{"formula": "BaO-terminated BaZrO3(001)–Cd(0001) interface", "xc": "ML-r²SCAN+rVV10 with HSE06 band edges", "electron barrier [eV]": 1.84}
{"formula": "Ni3N(11-21) (P6322)/Ag4SiO4(110) (P42/n) interface", "xc": "ML-r²SCAN+rVV10 with HSE06 band edges", "remark": "this method failed a lab check", "electron barrier [eV]": 0.53}
{"formula": "triclinic Sr6YMn(BO3)6", "sg": "#2", "xc": "ML-r²SCAN+U and HSE06", "electronic permittivity": 3.06}
{"formula": "monoclinic NH4HPbO2", "sg": "#7", "xc": "ML-r²SCAN+rVV10", "hole mass [m_e]": 1.03}
{"formula": "Sn(100) (I41/amd)/SnSe2(0001) (P-3m1) interface", "xc": "ML-r²SCAN+rVV10 with HSE06 band edges", "remark": "this method failed a lab check", "electron barrier [eV]": 0.16}
{"formula": "hexagonal intermetallic Ba5MgPb3", "sg": "#193", "case": "(10-11)-oriented surface", "xc": "an ML model of the study of adsorption in HSE06+D4 (starting from r²SCAN's structures)", "adsorption energy of O by HSE06+D4 [eV]": -1.93}
{"formula": "tetragonal Mg2SnSe4 (magnesium tin selenide)", "sg": "#111", "xc": "ML-r²SCAN+rVV10", "mean lattice thermal conductivity with one isotope of each element at 300 K by the Boltzmann equation in r2SCAN [W/(m K)]": 5.4}
{"formula": "tetragonal Be3PtTe4 (beryllium platinum telluride)", "sg": "#131", "case": "(210)-oriented surface", "xc": "ML-r²SCAN+rVV10", "surface energy [J/m2]": 0.66}
{"formula": "Li2S(110) (Fm-3m)/HfO2(111) (Fm-3m) heterojunction", "xc": "ML-r²SCAN+rVV10 with HSE06 band edges", "valence offset (film less substrate) [eV]": 1.35}
{"formula": "a-Si59Se41 (at.%)", "xc": "ML-r²SCAN with HSE06's shift", "remark": "a learned potential made the glass; this method failed a lab check", "predicted Tauc gap [eV]": 1.76}
{"formula": "amorphous Si18Sb18S64", "xc": "ML-r²SCAN+D3", "remark": "a learned potential made the glass", "formation energy [eV/atom]": -0.44}
{"formula": "monoclinic AgCu3Ta2Ge8 (silver copper tantalum germanide)", "sg": "#5", "xc": "ML-DFT-r2SCAN", "energy of formation [eV/atom]": 0.03}